Estimated by a model fitted to DFT

Interstitial Si in the +2 charge state in GaP (zinc-blende) was studied in ML-estimated HSE06, where its energy barrier for diffusion (excluding formation) equals 1.25 eV.